Surrogate-model predictions

[ML-r²SCAN] Y4Ag3Au2 (P-3m1): predicted band gap = 0.0 eV
[ML-HSE06 + SOC] Al0.1875Ga0.8125N–Mg0.375Zn0.625O heterointerface, (0001) orientation, at the in-plane lattice constant of GaN (remark: this method failed a lab check): electron barrier from the first layer into the second = -0.1 eV
[ML-r2SCAN+U] Sr8Ti7H4O20 (Pmmn): shear modulus = 76 GPa
[ML-r²SCAN] Na2ZnGeTeS3 (P1): mean lattice thermal conductivity with one isotope of each element at 300 K by the Boltzmann equation in r2SCAN = 1.0 W/(m K)
[ML-r²SCAN] NbSi2 contact on H-terminated diamond(001): interface energy = 2.3 J/m²
[ML-PBEsol] TaNb2Be9 (R-3m): predicted band gap = 0.0 eV
[ML-r2SCAN+rVV10] TaMn2S6 (C2): plasma frequency = 1.2 eV
[ML-r²SCAN] PbY2O4 (R-3m): bulk modulus = 126 GPa
[ML-r²SCAN] Y3CaPd3Si20 (Pm-3n): bulk modulus = 104 GPa
[ML-r2SCAN with HSE06 band edges] AuAl2 contact on BAs(001) (remark: this method failed a lab check): electron barrier = 1.3 eV
[ML-HSE06 + SOC] Si0.03125Ge0.875Sn0.09375/Si0.84375Ge0.15625 on Ge(001) (remark: this method failed a lab check): electron barrier from the first layer into the second = -0.6 eV
[ML-r2SCAN+rVV10] glassy (SiO2)0.817(B2O3)0.071(Li2O)0.065(Al2O3)0.047 (remark: a learned potential made the glass): formation energy = -2.9 eV/atom
[ML-r2SCAN+U] Al3MoO6 (P21/m): predicted band gap = 3.6 eV
[ML-r²SCAN] AgSeO4(10-1) surface (P-1): surface energy = 0.2 J/m²
[ML-r2SCAN+rVV10] Ta2O5(100) deposited on ZnSnAs2(110) (remark: this method failed a lab check): work of separation = 0.5 J/m²
[ML-r²SCAN] Be2GeO4 (R-3): electron effective mass = 0.5 electron masses
[ML-r2SCAN+rVV10 with HSE06 band edges] InSb (indium antimonide) (P63mc), substitutional W on the Sb site, in the growth that favours it most (remark: further charges may be stable): formation energy with Fermi level in mid gap = 3.5 eV
[ML-r²SCAN] Mn6Ge2N(110) surface (Fm-3m): work function = 3.9 eV
[ML-HSEsol] LuGaSb2 (P-4m2) (remark: without LO-TO splitting): highest zone-center phonon = 190 cm⁻¹
[ML-r2SCAN+rVV10 with HSE06 band edges] SrF2(110)/GdTaO4(010) heterojunction (remark: 4f levels left out): valence offset (film less substrate) = -1.9 eV
[ML-r²SCAN] V4N5 (I4/m): mean linear thermal expansion at 300 K = 8 ppm/K
[ML-r²SCAN] Ca5Sn9 (R-3m), neutral Ca-site vacancy, Ca-rich: formation energy = 2.1 eV
[ML-r2SCAN+U] SrLaMnSnO6 (P1): predicted band gap = 1.0 eV
[ML-r2SCAN+rVV10] Ti4VTe8 (R-3m): plasma frequency = 1.7 eV